According to ML-r²SCAN, from the Fermi surface, monoclinic Zr3Ge2 [Cc, monoclinic] has an average plasma frequency ω_p of 2.71 eV.
According to ML-r²SCAN, monoclinic V3GaCu2Ni2P [Cm, monoclinic] has an ω_p of 1.54 eV.
According to ML-r²SCAN and r²SCAN+rVV10, rhombohedral Ba4MgTe5 [R-3m, rhombohedral] has a static relative permittivity of 14.5.
At the ML-r²SCANh level, Ca21GaHg3O25 [Fm-3m] shows a static relative permittivity of 15.3.
At the ML-r²SCAN level, triclinic Nb6O2Mo [P-1, triclinic] shows an ω_p of 3.78 eV.
At the ML-HSE level, orthorhombic SrV2O6 [Pnma, orthorhombic] shows a predicted band gap of 4.27 eV.
At the ML-r²SCAN level, glassy Zn-Sr-Al-O-N (cation ratio Zn:Sr:Al = 60:31:9, N/(N+O) = 0.27) (remark: a learned potential made the glass) shows a static k value of 13.6.
At the ML-r²SCAN level, triclinic Mn7Ga3Fe10B6O39 [P-1, triclinic] shows an average lattice thermal conductivity κ_L at room temperature without isotope scattering (Boltzmann transport equation, r2SCAN) of 6.7 W/m-K.